These notes report only estimates from a machine-learned model of what the named methods would give, not calculations or measurements. Some random noise has been added.

Applied to sodium at an interstitial site sitting between the TiNi2Ga film and the germanium(110) surface (remark: an idealized interface), ML-DFT-r2SCAN gives the segregation energy (minimum dopant energy over interface sites minus its energy within the semiconductor) as -0.9 eV.
Checked the ML-DFT-r2SCAN best-site segregation energy for selenium on a host lattice site at an interface site in the TiPt8/silicon(110) stack (remark: an idealized interface) and got -2.3 eV.
Based on ML-DFT-r2SCAN, the interfacial segregation energy (energy at the preferred interface site, taking the semiconductor interior as zero) for a substitutional gallium atom at the buried interface of amorphous hafnium silicate-covered silicon(100) (remark: an idealized interface; a learned potential made the glass) is estimated at -0.1 eV.
For the bulk-to-interface segregation energy for an interface between CaAl2 (relaxed from COD 1010450) and silicon(100) containing an interstitial fluorine atom (remark: an idealized interface), the ML-DFT-r2SCAN value is about -3.6 eV.
We consider hafnium (hcp) on silicon(100) with one tellurium atom in place of a host Si atom at the interface (remark: an idealized interface), for which the ML-DFT-r2SCAN segregation energy is about -2.3 eV.
With the ML-DFT-r2SCAN functional, the segregation energy per dopant atom for gallium on the Si sublattice sitting between the Pt3In film and the silicon(100) surface (remark: an idealized interface) works out to -0.83 eV.
The short answer is that the ML-DFT-r2SCAN interfacial segregation energy (energy at the preferred interface site, taking the semiconductor interior as zero) for a single nitrogen atom replacing Si at an interface site in the tungsten mononitride/silicon(110) stack (remark: an idealized interface) is -3.11 eV.
For the bulk-to-interface segregation energy of the iron interstitial placed at the amorphous TiZrO4-on-germanium(100) interface (remark: an idealized interface; a learned potential made the glass), ML-DFT-r2SCAN yields -1.6 eV.
For the Zr5Ge3 (Mn5Si3 type)/germanium(111) heterointerface hosting tin on the Ge sublattice (remark: an idealized interface), the dopant segregation energy (positive if the dopant prefers the semiconductor interior to every interface site) expected from ML-DFT-r2SCAN is 0.0 eV.
The dopant segregation energy obtained with ML-DFT-r2SCAN for an interface between amorphous HfO1.22N0.52 and SiGe(100) containing the tantalum interstitial (remark: an idealized interface; a learned potential made the glass) is about -2.7 eV.
When selenium on a host lattice site at an interface site in the HfIr3/silicon(100) stack (remark: an idealized interface) is treated with ML-DFT-r2SCAN, the interface segregation energy (referenced to the dopant inside the semiconductor, negative if the best interface site attracts it) is about -2.3 eV.
ML-DFT-r2SCAN predicts the minimum segregation energy (interface minus semiconductor interior, at the most favourable site) for substitutional germanium at the buried interface of niobium-germanium-covered silicon(100) (remark: an idealized interface) to be 0.2 eV.
Our ML-DFT-r2SCAN estimate of the segregation energy per atom (most stable interface position minus a position inside the semiconductor) for substitutional nitrogen placed at the Lu5Si3 (relaxed from COD 7222809)-on-silicon(100) interface (remark: an idealized interface) is -3.2 eV.
[ML-DFT-r2SCAN] The segregation energy (final minus initial energy as the dopant leaves the semiconductor interior for the best interface site) for lead on SiGe(110) with the aluminum interstitial at the interface (remark: an idealized interface) is -2.41 eV.
